| Crystal | Space group | Method | Bulk modulus K [GPa] |
|---|---|---|---|
| LaNd7Y8Sc16O48 | Pmn21 | ML-r2SCAN | 170 |